A fitted model's guesses for known or invented materials.

When sulfur replacing fluorine in GaMgF5 (C2221) is calculated with ML-r2SCAN with HSE06 band edges (remark: further charges may be stable), the acceptor ionization energy (0/-) is 5.3 eV.

When As on Se's site in GaSe (P-6m2) is calculated with ML-HSE06 (remark: further charges may be stable), the acceptor ionization energy (0/-) is 0.1 eV.

When molybdenum replacing tantalum in TaSrF7 (P21/m) is calculated with ML-DD-RSH-CAM (remark: further charges may be stable), the acceptor ionization energy (0/-) is 7.1 eV.

When antisite silver on the rhodium sublattice in AlRhAg2S4 (I-4) is calculated with ML-HSE06 (remark: further charges may be stable), the acceptor ionization energy (0/-) is 0.6 eV.

We ran ML-r2SCAN with HSE06 band edges on phosphorus replacing tellurium in HfCu2Te3 (C2/m) (remark: further charges may be stable) and found that its acceptor ionization energy (0/-) is 0.0 eV.

When antisite scandium on the silicon sublattice in scandium oxyorthosilicate (Pnnm) is calculated with ML-r2SCAN with HSE06 band edges (remark: further charges may be stable), the acceptor ionization energy (0/-) is 1.4 eV.

When iron replacing tin in Sn3TiO8 (Immm) is calculated with ML-r2SCAN with HSE06 band edges (remark: further charges may be stable), the acceptor ionization energy (0/-) is 1.4 eV.

We ran ML-HSE06 on Cr on Si's site in Si5As6O25 (R3) (remark: further charges may be stable) and found that its acceptor ionization energy (0/-) is 2.8 eV.

We ran ML-HSE06 on a copper monovacancy in Cu3PSe3S (Cm) (remark: further charges may be stable) and found that its acceptor ionization energy (0/-) is 0.0 eV.

When a mercury monovacancy in HgCuSeI (Pmma) is calculated with ML-HSE06 (remark: further charges may be stable), the acceptor ionization energy (0/-) is 0.3 eV.

We ran ML-r2SCAN with HSE06 band edges on antimony replacing tin in Sn2ZnBeAs4 (I-4) (remark: further charges may be stable) and found that its acceptor ionization energy (0/-) is 1.2 eV.

When antisite rhodium on the neodymium sublattice in NdTeRhO6 (P-3m1) is calculated with ML-HSE06 (remark: further charges may be stable; 4f levels left out), the acceptor ionization energy (0/-) is 1.8 eV.

When O vacancy in Cr2Ge3O12 (P21/c) is calculated with ML-r2SCAN+rVV10 with HSE06 band edges (remark: further charges may be stable), the acceptor ionization energy (0/-) is 2.1 eV.

When Ba on Ca's site in KCaF3 (Pnma) is calculated with ML-HSE06 (remark: further charges may be stable), the acceptor ionization energy (0/-) is 8.7 eV.

We ran ML-r2SCAN+rVV10 with HSE06 band edges on rhenium replacing molybdenum in MoWSe2S2 (P-6m2) (remark: further charges may be stable) and found that its acceptor ionization energy (0/-) is 1.4 eV.

We ran ML-r2SCAN with HSE06 band edges on yttrium replacing calcium in ZnCa2O3 (Cmc21) (remark: further charges may be stable) and found that its acceptor ionization energy (0/-) is 4.0 eV.